UAlTl2InTe4 (space group C2/m, No. 12) by ML-r²SCAN+rVV10 -> average electron effective mass 2.49 m_0
ordered Cs0.5Li3.5SiO4 (space group C2/m, No. 12) by ML-r²SCAN -> average electron effective mass 0.56 m_0
Co2TiO4 (space group Fd-3m, No. 227) by ML-r²SCAN -> average electron effective mass 4.2 m_0
Tb7PtI12 (space group R-3, No. 148) by ML-r²SCAN+rVV10 -> average electron effective mass 1.38 m_0
LiHg6Te3AsI13 (space group P-1, No. 2) by ML-r²SCAN+rVV10 -> average electron effective mass 1.92 m_0
NH4BeCl3 (space group P1) by ML-r²SCAN+rVV10 -> average electron effective mass 0.47 m_0
NaMgPS4 (space group I-4, No. 82) by ML-r²SCAN+rVV10 -> average electron effective mass 1.69 m_0
ZrPdPb (space group F-43m, No. 216) by ML-r²SCAN -> average electron effective mass 0.63 m_0
Bi2Sn2S5 (space group P-3m1, No. 164) by ML-r²SCAN+rVV10, without spin-orbit coupling, over all directions -> average electron effective mass 0.267 m_0
V2MoO8 (space group Cm) by ML-r²SCAN -> average electron effective mass 1.37 m_0
Mg2ZrS4 (space group I4/mmm, No. 139) by ML-r²SCAN+rVV10 -> average electron effective mass 0.33 m_0
SrYSc2Pb2O6F3 (space group C2) by ML-r²SCAN -> average electron effective mass 0.72 m_0
BaGeS2 (space group P21/c, No. 14) by ML-r²SCAN+rVV10 -> average electron effective mass 0.64 m_0
Y2PtSe4 (space group C2/m) by ML-r²SCAN+rVV10 -> average electron effective mass 0.48 m_0
ordered KMg0.5Zn0.5P (space group Ibam, No. 72) by ML-r²SCAN+rVV10 -> average electron effective mass 0.39 m_0
MnTcBr6 (space group C2/m, No. 12) by ML-r²SCAN+rVV10 -> average electron effective mass 3.2 m_0
LaCrO4F (space group C2/m, No. 12) by ML-r²SCAN -> average electron effective mass 3.0 m_0
NaCuVO4 (space group P21/c, No. 14) by ML-r²SCAN -> average electron effective mass 14.6 m_0
TiTaO3F3 (space group R3) by ML-r²SCAN -> average electron effective mass 2.20 m_0
Mg2EuPuO6 (space group P21/c, No. 14) by ML-r²SCAN -> average electron effective mass 16.0 m_0
La2CrS4 (space group Pca21, No. 29) by ML-r²SCAN -> average electron effective mass 0.98 m_0
NbFeO2F3 (space group C2/m, No. 12) by ML-r²SCAN+U -> average electron effective mass 3.2 m_0
CsTl2AcBr6 (space group R3) by ML-r²SCAN+rVV10 -> average electron effective mass 1.26 m_0
Lu2Co4O9 (space group P-3c1, No. 165) by ML-r²SCAN -> average electron effective mass 2.44 m_0
ZnRhIO6 (space group P312, No. 149) by ML-r²SCAN -> average electron effective mass 0.50 m_0
LiMgTiNbO6 (space group R3, No. 146) by ML-HSE06 with spin-orbit coupling where it matters, over all directions -> average electron effective mass 4.0 m_0
AgTaMoO6 (space group P-31c, No. 163) by ML-r²SCAN -> average electron effective mass 1.66 m_0
C8H18BrNO2SZn (space group P-1, No. 2) by ML-r²SCAN+rVV10 -> average electron effective mass 2.41 m_0
YWN3 (space group Im-3m) by ML-r²SCAN -> average electron effective mass 0.35 m_0
SrC2 (space group Cm, No. 8) by ML-r²SCAN -> average electron effective mass 0.60 m_0
ZrMnNi3Ge2O11 (space group P-3m1, No. 164) by ML-r²SCAN+U -> average electron effective mass 4.0 m_0
GeTeSe (space group P21/c, No. 14), carriers: electrons by ML-HSE06 with spin-orbit coupling where it matters, over all directions -> average electron effective mass 0.58 m_0